Machine-learning estimates, not calculations

When Pd occupying one Si site immediately neighbouring an interstitial N atom in diamond cubic Si (Fd-3m) is calculated with surrogate HSE06, the defect-pair binding energy for Pd_Si(0) + N_i(0) → Pd_Si–N_i(0) is 1.4 eV.

When an interstitial Cu atom paired with H at an interstitial site at nearest-neighbour distance in wurtzite GaN is calculated with ML-estimated HSE06, the binding energy when E_F lies at the valence band's top is -0.75 eV.

When one Fe atom in place of a host Al atom directly beside the Cu interstitial in sapphire (Al2O3) is calculated with ML-HSE06, the association energy for Fe_Al(-1) + Cu_i(-1) → Fe_Al–Cu_i(-2) is 1.18 eV.

We ran surrogate HSE06 on a nearest-neighbor pair of a molybdenum atom occupying a hafnium site and lanthanum at a hafnium site in monoclinic HfO2 (P21/c) and found that its pair binding energy (La_Hf(-1) + Mo_Hf(-1) → La_Hf–Mo_Hf(-2)) is -0.05 eV.

We ran ML-predicted HSE06 on the 1NN complex of the W-on-Zr substitution with one As atom in place of a host O atom in monoclinic ZrO2 and found that its E_B (neutral) is 2.17 eV.

We ran surrogate HSE06 on P on the Y sublattice adjacent to S on the O sublattice in bixbyite Y2O3 and found that its charge-neutral pair binding energy is 1.38 eV.

We ran surrogate HSE06 on a complex of substitutional silicon on the oxygen sublattice and a copper atom at an interstitial site in α-quartz SiO2 (P3221) and found that its binding energy of the -3 complex is 0.75 eV.

We ran ML-predicted HSE06 on the As_i-Co_i pair in zinc-blende GaAs and found that its charge-conserving binding energy for As_i(+1) + Co_i(+1) → As_i–Co_i(+2) is 0.01 eV.

When interstitial O paired with a single S atom replacing O at nearest-neighbour distance in beta-Ga2O3 (C2/m) is calculated with ML-predicted HSE06, the binding energy with the Fermi level at mid-gap is 1.07 eV.

We ran ML-HSE06 on Ga substituting for Sn paired with a Li atom at an interstitial site in rutile SnO2 (P42/mnm) and found that its pair binding energy at total charge +1 is 0.34 eV.

When C at a site normally held by Ge next to one S atom in place of a host Si atom in SiGe, ordered as zinc blende (the real alloy is random) is calculated with ML-predicted HSE06, the binding energy (positive if they attract) (between neutral defects) is 0.72 eV.

We ran ML-predicted HSE06 on P occupying one O site directly beside the Ag_Zn substitutional defect in wurtzite ZnO and found that its fixed-charge binding energy for Ag_Zn(-1) + P_O(0) → Ag_Zn–P_O(-1) is 0.61 eV.

We ran ML-predicted HSE06 on the La_Zr-Ti_Zr pair in Hf0.5Zr0.5O2 in hafnia's polar orthorhombic form, with Hf and Zr in alternate (001) planes and found that its binding energy (positive if they attract) (La_Zr(0) + Ti_Zr(0) → La_Zr–Ti_Zr(0)) is 0.35 eV.

We ran ML-predicted HSE06 on a nearest-neighbor pair of an Al atom at an interstitial site and Al on the N site in wurtzite AlN and found that its association energy for Al_N(+2) + Al_i(+3) → Al_N–Al_i(+5) is -0.95 eV.

When the Na_Al-V_As pair in zinc-blende AlAs (F-43m) is calculated with surrogate HSE06, the fixed-charge binding energy for Na_Al(-2) + v_As(+1) → Na_Al–v_As(-1) is 1.98 eV.

We ran ML-estimated HSE06 on B at a site normally held by Si next to an extra N atom between lattice sites in 4H-SiC and found that its charge-conserving binding energy for B_Si(-1) + N_i(0) → B_Si–N_i(-1) is 1.17 eV.

We ran ML-estimated HSE06 on a complex of chlorine at an oxygen site and a La_Sc substitution in cubic Sc2O3 (Ia-3) and found that its energy gain upon Cl_O(+2) + La_Sc(+1) → Cl_O–La_Sc(+3) is 0.3 eV.

We ran ML-HSE06 on Cl on N's site next to a vacancy of N in cubic BN and found that its binding energy of the pair in charge state -1 is 2.78 eV.

When a complex of zirconium replacing an indium atom and an indium vacancy in zinc-blende InP is calculated with surrogate HSE06, the binding energy (positive if they attract) (Zr_In(+1) + v_In(-1) → Zr_In–v_In(0)) is 0.51 eV.

When the Mg_Al-Sn_Al pair in rhombohedral LaAlO3 is calculated with ML-estimated HSE06, the charge-conserving binding energy for Mg_Al(-1) + Sn_Al(0) → Mg_Al–Sn_Al(-1) is 0.05 eV.

When the Y_In-Mn_i pair in bixbyite In2O3 is calculated with estimated HSE06, the fixed-charge binding energy (q = +2) is 0.11 eV.

We ran surrogate HSE06 on Be on Mg's site next to Ge on Mg's site in periclase (MgO) and found that its binding energy of the neutral pair is 0.72 eV.

We ran estimated HSE06 on substitutional Sn on the Si site directly beside La at a site normally held by Si in ZrSiO4 (I41/amd) and found that its binding energy (positive if they attract) (between neutral defects) is 0.12 eV.

We ran ML-predicted HSE06 on Si at a site normally held by Zn next to a single H interstitial in zinc-blende ZnS (F-43m) and found that its charge-neutral pair binding energy is 1.7 eV.

We ran ML-predicted HSE06 on an O atom occupying a C site beside In substituting for C in diamond and found that its binding energy of the pair in charge state +1 is 5 eV.

We ran ML-predicted HSE06 on Hf on Ge's site next to Ta on Ge's site in argutite (GeO2) and found that its binding energy (positive if they attract) (Fermi level at mid-gap) is 0.16 eV.

When Ga on Ge's site next to interstitial Be in germanium is calculated with ML-estimated HSE06, the pair binding energy at total charge +1 is 0.87 eV.